Machine-learned estimates follow: all values approximate what the named method would give, and none is a calculation or measurement. Some random noise has been added.

For an extra Pt atom between lattice sites sitting between the SiO2 film and the Ge(001) surface (remark: an idealized interface; a learned potential made the glass), ML-r2SCAN gives the segregation energy (dopant energy at the best interface site minus that inside the semiconductor) as about -1.0 eV.
System: the interface between Tl(0001) and ζ-Fe2N-structured Mo2C(110) containing 9.2e14 atoms/cm² of B (remark: not checked against measurements); functional: ML-r2SCAN; work of separation (relaxed, with the impurity staying on whichever surface gives the lower energy): 1.23 J/m².
The ML-HSE06 number for the E_bind (isolated defects minus complex) for neutral pair from neutral constituents of a substitutional As impurity at the F site paired with a substitutional P impurity at the F site (As_F–P_F) in fluorite CaF₂ is about 3.3 eV.
Evaluating the pair binding energy (energy of the isolated neutral defects minus that of the neutral pair) for the 1NN complex of a single W adatom with an extra Cu atom on the monolayer in 1L WS2 with ML-HSE06 gives 0.84 eV.
Property: binding energy (positive if they attract) (between neutral defects); system: substitutional beryllium on the magnesium site complexed with substitutional iron on the magnesium site (BeMg–FeMg) in rock-salt MgO; ML-HSE06 value: 1.21 eV.
Using ML-r2SCAN, we find that the bulk-to-interface transfer energy (dopant energy at the best interface site minus that in the semiconductor) for a substitutional S atom at the interface of Ga (α-gallium) on SiGe(001) (remark: an idealized interface) is -2.0 eV.
ML-r2SCAN minimum segregation energy (interface minus semiconductor interior, at the most favourable site) for substitutional In on the Si site at the buried interface of HfGe-covered SiGe(001) (remark: an idealized interface): -0.2 eV.
With exchange and correlation described by ML-r²SCAN+rVV10, the interfacial work of separation (both surfaces relaxed, impurity retained by the one that binds it more strongly) for Cu(111) in contact with lithium niobate-structured LiNbO3(11-20) across an interface containing B at a coverage of 0.20 ML (remark: this method failed a lab check: a work of adhesion's change between two substrates) is 1.5 J/m².
This section concerns a substitutional Mn dopant adjacent to a substitutional S dopant in diamond cubic elemental silicon, whose complex binding energy (positive if bound) for neutral pair from neutral constituents in ML-HSE06 is 2.47 eV.
With exchange and correlation described by ML-HSE06, the total vacancy-dopant binding energy for the dopant-decorated vacancy CIn3V in diamond cubic elemental silicon (remark: all defects neutral) is 4.8 eV.
The ML-HSE06 prediction for the interstitial trapping energy (energy before capture minus energy after, neutral charge states throughout) of a single Hf interstitial attached to a complex of one vacancy and one N on adjoining lattice sites in Si is about 4.4 eV.
